{"compound": "Ba2MgAs2", "space_group": "Ibam, #72", "system": "neutral arsenic monovacancy, As-rich conditions", "method": "ML-r2SCAN+rVV10", "defect formation enthalpy ΔHf [eV]": 3.71}
{"compound": "Ba2GaNbO6", "space_group": "Fm-3m, #225", "system": "neutral oxygen monovacancy, O-rich conditions", "method": "ML-r²SCAN", "defect formation enthalpy ΔHf [eV]": 5.77}
{"compound": "Al5C3N", "space_group": "P63/mmc, #194", "system": "neutral nitrogen monovacancy, N-rich conditions", "method": "ML-r²SCAN", "defect formation enthalpy ΔHf [eV]": 4.92}
{"compound": "Sr2Mg3TaO7", "space_group": "Pmn21", "system": "neutral Mg vacancy, Mg-rich", "method": "ML-r²SCAN", "defect formation enthalpy ΔHf [eV]": 0.77}